Machine-learning estimates.

crystal	space group	theory	hole polaron mass [m_e]
monoclinic ordered In₀.₂Al₀.₈N	P2₁	ML-r2SCAN	3.09
monoclinic Cs₂BaSnI₈	P2₁/c	ML-r2SCAN+rVV10 and r2SCAN	2.44
orthorhombic BeCu₂O₃	Immm	ML-r2SCAN	3.10
Zn5Cu2PbSe5S3	P21	ML-r2SCAN	1.27
tetragonal zinc antimonite	P4₂/mbc	ML-r2SCAN	5.2
monoclinic ordered Hf₀.₅Ti₀.₅O₂	P2/c	ML-r2SCAN	4.8
monoclinic K₃SiS₃	C2/m	ML-r2SCAN+rVV10 and r2SCAN	5.3
hexagonal Cd₂MgS₃	P6₃/mmc	ML-r2SCAN+rVV10 and r2SCAN	1.43
Sr2Sb2O7	Fd-3m	ML-r2SCAN	7.6
rhombohedral Ge₄Te₅P₄Se₁₃	R3	ML-r2SCAN+rVV10 and r2SCAN	1.87
cubic RuSeS	P2₁3	ML-r2SCAN	1.52
AgCu2GaO4	I-42m	ML-r2SCAN	3.21
cubic Cs₂AgSb	F4̄3m	ML-r2SCAN	2.33
orthorhombic CdSnP₁₄	Pnma	ML-r2SCAN+rVV10 and r2SCAN	1.20
cubic lead diselenide	Fd3̄m	ML-r2SCAN	0.89
rhombohedral LiDyS₂	R3̄m	ML-r2SCAN	1.87